Output of a DFT surrogate for materials that may not exist (not first-principles results):

According to ML-r²SCAN, AgCrBa<sub>2</sub> (P2<sub>1</sub>/m, monoclinic) has an elastic tensor component C<sub>12</sub> of 15 GPa.
At the ML-r²SCAN level, La2IrCoAu (Fmmm) shows a hyperbolic spectral bandwidth Δ(ħω) of 0.000 eV.
According to ML-r²SCAN, Ir<sub>4</sub>Pd<sub>2</sub>Ca<sub>2</sub>P (I4/mmm, tetragonal) has a Re(ε) at 633 nm of -4.4.
According to ML-r2SCAN+U, TiMnSm<sub>2</sub>O<sub>6</sub> (P2<sub>1</sub>/c, monoclinic) (at 300 K) has a tunnelling contribution as a percentage of thermal conductivity of 12.0.
At the ML-r2SCAN shifted to the HSE06 gap level, Pr4NS3I3 (P63mc) shows an absorption coefficient at 589 nm from direct transitions of 0.0 per μm.
According to ML-r²SCAN, Ir<sub>4</sub>Sn<sub>4</sub>Co (P2, monoclinic) has a N(E<sub>F</sub>) including spin-orbit coupling of 0.410 per eV per atom.
At the ML-r²SCAN level, In<sub>2</sub>AuZn (Cmcm, orthorhombic) shows an elastic tensor component C<sub>44</sub> of 17.4 GPa.
According to ML-r2SCAN with spin–orbit coupling, C26H20Ga2F8N8Pd (P-1) has a linear spin-splitting coefficient of the conduction band of 0.0000 eV Å.